Approximate values: calculated results with some random noise added.

The approximate DFT-HSE06 prediction for the (2−/−) defect level below the bottom of the conduction band of a W vacancy (V_W) in 2H-WSe2 is about 0.2 eV.
Evaluating the (1 0 0) in-plane migration barrier for P migration by the interstitial mechanism in HfO2 (P21/c, monoclinic, charge -1) with approximate DFT-HSE06 gives 1.43 eV.
For the metastable (2+/3+) defect level below the bottom of the conduction band for the C–H complex (C_O–H_i) in m-ZrO2, the approximate DFT-HSE06 value is about 1.57 eV.
The three-dimensional migration energy obtained with approximate DFT-r2SCAN for vacancy-assisted diffusion of substitutional Ga on Ge sites in diamond-cubic Ge (q = -2, unpaired electrons: 1) (remark: The final single points moved r2SCAN's barrier by -0.14 eV, so it depends on the k-points, or on which electronic state a run finds; At the lowest form or the saddle a carrier is only weakly bound, and spreads over much of the supercell; The program warned of excitonic_instability at the lowest form or on the highest hop, so an electronic state may not be the lowest) is about 1.0 eV.
We consider Al with Ta in solid solution (650 K), for which the approximate DFT-r2SCAN segregation energy at the most favorable site is -0.63 eV.
Property: (0/2+) defect level below the bottom of the conduction band; system: the F–Hf complex (F_O–Hf_Ga) in monoclinic Ga2O3 (remark: F_O–Hf_Ga(0) has rearranged away from the named sites; at or just beyond a band edge in HSE06); approximate PBE0 value: about 0.20 eV.
In approximate r2SCAN+rVV10, the work of separation (WoS) associated with Fd-3m Ge(111)/I-42d AgAlSe2(110) is about 0.5 J/m2.
In the approximate DFT-r2SCAN description of Pd with Zr in solid solution (850 K), the segregation energy at the most favorable site is 0.0 eV.
Based on approximate PBE0, the E_b ((Ge_La–O_i) (q = +1) from Ge_La (q = +1) + O_i (q = 0), positive = bound) for the Ge–O complex (Ge_La–O_i) in hexagonal La2O3 (P-3m1) is estimated at about -0.2 eV.
Applied to the V–HfSiO4 interface (remark: a learned potential made the glass), approximate DFT-r2SCAN gives the work of adhesion W_ad for rigid separation as 3.1 J/m2.
Question: For N in place of As or P at the interface of In0.5Ga0.5As on InP(001) (0.72×10¹⁴ per cm²), what is the energy to transfer the dopant from the In0.5Ga0.5As interior to the interface in approximate DFT-r2SCAN? Answer: about -0.1 eV.
The approximate DFT-r2SCAN data give the energy of vacancy formation for vacancy-assisted diffusion of substitutional W on Al sites in fcc Al as about 0.59 eV.
Result for the P–F complex (P_Si–F_i) in 4H-SiC (P63mc), approximate DFT-r2SCAN level, metastable (+/2+) defect level above the top of the valence band: about 0.42 eV.
For interfacial F_i in GaAs/Ge(110) (1.46×10¹⁴ per cm²), the partition energy in GaAs relative to Ge expected from approximate DFT-r2SCAN is 0.0 eV.
The approximate r2SCAN+rVV10 with HSE06 band edges value of the CBO (BaTiO3 relative to BaGeF6) for R3m BaTiO3(11-20) deposited on R-3m BaGeF6(01-12) is -1.1 eV.
